Estimates, from a fitted model

Columns: ML-estimated band gap [eV]; ML-estimated Debye temperature Θ_D [K]; ML-estimated maximum zone-centre phonon frequency [cm⁻¹]
SrK3B2Sb3S10 is 2.36 200 726
Fe2KBO3Cl2 is 3.39 290 1143
ZnRb2S2 [Ibam, no. 72] is 3.96 200 312
Y1.88Bi0.12S3 is 2.39 320 349
Tb2Ru2O7 is 0.62 480 694
PrHCl2 is 5.15 240 931
Cs4Hg0.9Fe0.1Se4HO0.5 is 1.52 110 950
Zr0.8Hf0.2FSe [Pbca] is 0.82 280 416
Pt3As2O8 is 2.28 250 832
LiMg0.95Cd0.05Bi is 0.38 250 285
LiEu0.1Zn0.9As is 1.24 340 349
SiSe1.6S0.4 is 2.18 160 542
La2K2As2S9 is 2.62 220 426
AsOsSe is 0.99 390 343
LaNO is 1.68 370 1010
Ag2SrC2O6 is 3.53 280 1498
Li6Cl3N [Fm-3m, no. 225] is 3.49 460 666
Ca15Sb4As6 is 1.34 290 236
Ca2Fe0.8Ni0.2TeO6 is 2.47 530 745
Pr3Ge2O8Cl is 4.81 380 847
Ce2K3C4O12F is 3.78 390 1515
Na0.13Ag0.87In5S8 is 1.88 240 360
Ag4HfTe4 is 1.25 140 192
AgGaCl4O12 [P-1, no. 2] is 3.71 240 1175
Ca3As2 is 1.56 300 243
Ga1.65Cu0.34S2.66 is 2.57 320 397
La2RbBr7 is 5.18 160 170
SrSe0.25Te0.75 [Fm-3m] is 3.52 220 143
Sr3Ga0.6In1.4N4 is 1.73 350 625
Na0.1Li2.9N is 2.25 640 700
Zr0.94Ti0.06ZnO3 is 4.43 520 720
IrS is 0.82 280 402